Machine-learning estimates for known or invented materials (not calculations).

According to ML-r²SCAN, the (110) surface of Zr3FeN (Cmcm) has a work function of 3.38 eV.
According to ML-r²SCAN+rVV10, a (001)-oriented tetragonal Co₃Ga₄ surface (I-4m2, tetragonal) has a work function of 4.36 eV.
According to ML-r²SCAN, a (112)-oriented tetragonal RuMn₂Ga₅ surface (I4/mmm, tetragonal) has a work function of 4.40 eV.
According to ML-r²SCAN, a (100)-oriented cubic YNi₄In surface (F-43m, cubic) has a work function of 3.40 eV.
At the ML-GGA-PBEsol level, a (103)-oriented tetragonal V₅Cu surface (P4/mmm, tetragonal) shows a work function of 4.57 eV.
At the ML-r²SCAN+rVV10 level, a (211)-oriented cubic Er₂CuMg surface (Fm-3m, cubic) shows a work function of 3.32 eV.
At the ML-r²SCAN level, a (20-3)-oriented monoclinic Ag₈Ti₃O₂ surface (C2/m, monoclinic) shows a work function of 4.19 eV.
At the ML-r²SCAN level, a (001)-oriented orthorhombic Zr₆C₄As surface (Cmcm, orthorhombic) shows a work function of 3.50 eV.